Properties predicted by machine learning for possibly hypothetical materials (not first-principles results).

a-SiO<sub>2</sub>/a-HfO<sub>2</sub> (oxide layer: 75% Rb + 25% Zr)
functional: ML-r2SCAN
remark: a learned potential made the glass; this method failed a lab check; the HfO2 is largely crystalline
Vth change: -1.63 V

LaScO<sub>3</sub>/BaTiO<sub>3</sub> heterostructure, coherently strained to (001)-oriented LaScO<sub>3</sub>
functional: an ML model of a dielectric-dependent hybrid + SOC
remark: this method failed a lab check
band offset VBM(LaScO<sub>3</sub>) − VBM(BaTiO<sub>3</sub>): -0.4 eV

(10-14) Mn<sub>2</sub>SeS surface (space group No. 166)
functional: ML-r2SCAN+rVV10
ionization potential: 4.8 eV

tungsten sulfoselenide (space group No. 187), Nb dopant on a W site (Nb<sub>W</sub>), growth conditions most conducive to defect formation
functional: ML-r2SCAN+rVV10 with HSE06 band edges
remark: further charges may be stable
defect formation energy with E<sub>F</sub> halfway between the VBM and CBM: -0.4 eV

Ag (100)/WSe<sub>2</sub> monolayer contact
functional: ML-r2SCAN+rVV10
work of adhesion W<sub>adh</sub> for rigid separation: 0.7 J/m²

AlAs<sub>1−x</sub>Sb<sub>x</sub> (x = 0.75)/InP heterostructure, coherently strained to (001)-oriented GaSb
functional: ML-HSE06 + SOC
remark: this method failed a lab check
band offset CBM(InP) − CBM(AlAs<sub>0.25</sub>Sb<sub>0.75</sub>): -0.8 eV

(10-10) Na<sub>2</sub>Cl surface (space group No. 164)
functional: ML-r2SCAN+rVV10
work function Φ: 2.6 eV

Si0.25Ge0.75/Si0.75Ge0.25 on GaAs(001)
functional: ML-HSE06 + SOC
remark: this method failed a lab check
band offset VBM(Si<sub>0.25</sub>Ge<sub>0.75</sub>) − VBM(Si<sub>0.75</sub>Ge<sub>0.25</sub>): 0.3 eV

Y<sub>2</sub>ScO<sub>3</sub>(OH)Se (space group No. 166)
functional: ML-r2SCAN+rVV10
ΔH<sub>f</sub>: -3.1 eV per atom

silicon lanthanum scandium oxide glass (La/(Si+La+Sc) = 0.37, Sc/(Si+La+Sc) = 0.08)
functional: an ML model of a learned potential
volumetric mass density: 4.1 g/cm3

(3 1 0) Zr<sub>3</sub>TiMnRuO surface (space group No. 216)
functional: ML-r2SCAN
work function Φ: 3.4 eV

HgBeSe<sub>2</sub> (space group No. 160), Hg self-interstitial (Hg<sub>i</sub>), growth conditions most conducive to defect formation
functional: ML-r2SCAN+rVV10 with HSE06 band edges
remark: further charges may be stable
defect formation energy with E<sub>F</sub> halfway between the VBM and CBM: 1.8 eV

P4<sub>2</sub>/mnm TiO<sub>2</sub> (101) covered by I4/mmm SnF<sub>4</sub> (001)
functional: ML-r2SCAN+rVV10 with HSE06 band edges
band offset VBM(SnF<sub>4</sub>) − VBM(TiO<sub>2</sub>): -3.5 eV

maghrebite (MgAl<sub>2</sub>(AsO<sub>4</sub>)<sub>2</sub>(OH)<sub>2</sub>·8H<sub>2</sub>O)
functional: ML-r2SCAN
elastic shear modulus: 32 GPa

(20-21) AtNb<sub>3</sub>Au<sub>2</sub> surface (space group No. 191)
functional: ML-r2SCAN
work function Φ: 4.0 eV

antimony trioxide (space group No. 166)
functional: ML-r2SCAN+rVV10, quasi-harmonic to first order
r2SCAN-calculated average linear thermal expansivity at room temperature: 16 ppm/K